Estimated by a model fitted to DFT

{"formula": "Co₂FeAl (110)/MgTe₂ (110)", "xc": "ML-estimated r2SCAN+rVV10", "remark": "this method failed a lab check: work of separation", "ideal work of separation (W_sep) [J/m2]": 1.99}
{"formula": "TaSb₂ (10-1)/HoMg (100)", "xc": "ML-estimated r2SCAN+rVV10", "ideal work of separation (W_sep) [J/m2]": 2.48}
{"formula": "Ir(001) on GaPO4(01−12) (berlinite structure)", "xc": "ML-estimated r2SCAN+rVV10", "remark": "this method failed a lab check: a work of adhesion's change between two substrates", "separation work [J/m2]": 1.14}
{"formula": "PdTe (0001)/Tc (0001)", "xc": "ML-estimated r2SCAN+rVV10", "ideal work of separation (W_sep) [J/m2]": 3.16}
{"formula": "TiAlN₂ (001) [rock salt (100)]/hexagonal C (0001)", "xc": "ML-estimated r2SCAN+rVV10", "ideal work of separation (W_sep) [J/m2]": 0.83}
{"formula": "Pm-3m LuMg(100) on Fd-3m Ge(100)", "xc": "ML-estimated r2SCAN+rVV10", "remark": "this method failed a lab check: work of separation", "ideal work of separation (W_sep) [J/m2]": 2.68}
{"formula": "Pnma La2TiO5(001) on Pnma CaSnO3(100)", "xc": "ML-estimated r2SCAN+rVV10", "ideal work of separation (W_sep) [J/m2]": 1.66}
{"formula": "Ca₄As₂O (101)/cubic GaN (110)", "xc": "ML-estimated r2SCAN+rVV10", "ideal work of separation (W_sep) [J/m2]": 1.39}
{"formula": "HgIn (01-12)/Bi₂GeTe₄ (0001)", "xc": "ML-estimated r2SCAN+rVV10", "remark": "this method failed a lab check: work of separation", "ideal work of separation (W_sep) [J/m2]": 0.48}
{"formula": "Dy₂O₂Te (103)/ZnGa₂O₄ (110)", "xc": "ML-estimated r2SCAN+rVV10", "ideal work of separation (W_sep) [J/m2]": 1.31}
{"formula": "SrSn (111)/InTe (110)", "xc": "ML-estimated r2SCAN+rVV10", "ideal work of separation (W_sep) [J/m2]": 1.02}
{"formula": "Ti₅Al₂C₃ (0001)/Mg₂Sn (111)", "xc": "ML-estimated r2SCAN+rVV10", "remark": "this method failed a lab check: work of separation", "ideal work of separation (W_sep) [J/m2]": 2.05}
{"formula": "Zn (0001)/Pt-terminated PtCoO₂ (0001) stack", "xc": "ML-estimated r2SCAN+rVV10", "remark": "this method has passed no lab check, and failed one on pairs that react", "separation work [J/m2]": 3.96}
{"formula": "Cmcm NbB(010) on R-3m RbDyO2(10-14)", "xc": "ML-estimated r2SCAN+rVV10", "remark": "this method failed a lab check: work of separation", "ideal work of separation (W_sep) [J/m2]": 1.78}
{"formula": "P63/mmc Os(0001) on Pnma Co2Si(001)", "xc": "ML-estimated r2SCAN+rVV10", "ideal work of separation (W_sep) [J/m2]": 4.94}
{"formula": "P42/mnm ZnF2(101) on Fd-3m Co3O4(111)", "xc": "ML-estimated r2SCAN+rVV10", "ideal work of separation (W_sep) [J/m2]": 1.12}
{"formula": "GaP (100)/Cu₂ZnGeSe₄ (001)", "xc": "ML-estimated r2SCAN+rVV10", "ideal work of separation (W_sep) [J/m2]": 1.41}
{"formula": "In (101)/Sc₂Si₂O₇ (110) stack", "xc": "ML-estimated r2SCAN+rVV10", "remark": "this method failed a lab check: a work of adhesion's change between two substrates", "separation work [J/m2]": 0.42}
{"formula": "Pt₂Si (112)/Nb₂Se (100)", "xc": "ML-estimated r2SCAN+rVV10", "ideal work of separation (W_sep) [J/m2]": 2.19}
{"formula": "Be (10-10)/Ca₄P₂O (001)", "xc": "ML-estimated r2SCAN+rVV10", "remark": "this method failed a lab check: work of separation", "ideal work of separation (W_sep) [J/m2]": 1.23}
{"formula": "Co₂FeAl (111)/KMgF₃ (100)", "xc": "ML-estimated r2SCAN+rVV10", "remark": "this method failed a lab check: work of separation", "ideal work of separation (W_sep) [J/m2]": 0.54}
{"formula": "PtSb (10-10)/AlB2-type YSi₂ (10-10)", "xc": "ML-estimated r2SCAN+rVV10", "ideal work of separation (W_sep) [J/m2]": 1.52}
{"formula": "CuAu (101)/C-terminated Ti₃AlC (001) stack", "xc": "ML-estimated r2SCAN+rVV10", "remark": "this method has passed no lab check, and failed one on pairs that react", "separation work [J/m2]": 2.61}
{"formula": "ScAl₃ (110)/Ac (110)", "xc": "ML-estimated r2SCAN+rVV10", "ideal work of separation (W_sep) [J/m2]": 2.05}
{"formula": "Fd-3m HfW2(100) on P63/mmc Ti2InN(0001)", "xc": "ML-estimated r2SCAN+rVV10", "ideal work of separation (W_sep) [J/m2]": 4.61}
{"formula": "P-3m1 Ba5Ta4O15(0001) on Pnnm FeAs2(010)", "xc": "ML-estimated r2SCAN+rVV10", "ideal work of separation (W_sep) [J/m2]": 0.36}
{"formula": "I41/amd Sn(110) on Cmcm V2B3(111)", "xc": "ML-estimated r2SCAN+rVV10", "ideal work of separation (W_sep) [J/m2]": 2.11}
{"formula": "MgSiAs₂ (101)/AlInP₂ (100) [zincblende (110)]", "xc": "ML-estimated r2SCAN+rVV10", "ideal work of separation (W_sep) [J/m2]": 1.07}
{"formula": "MoP (0001)/KO (111)", "xc": "ML-estimated r2SCAN+rVV10", "remark": "this method failed a lab check: work of separation", "ideal work of separation (W_sep) [J/m2]": 0.72}
{"formula": "Ti₃AlC (111)/HfB₁₂ (111)", "xc": "ML-estimated r2SCAN+rVV10", "ideal work of separation (W_sep) [J/m2]": 7.31}
{"formula": "InAs (110)/cubic CdS (110)", "xc": "ML-estimated r2SCAN+rVV10", "ideal work of separation (W_sep) [J/m2]": 1.23}
{"formula": "hexagonal Co (10-11)/BaS (100)", "xc": "ML-estimated r2SCAN+rVV10", "remark": "this method failed a lab check: work of separation", "ideal work of separation (W_sep) [J/m2]": 1.27}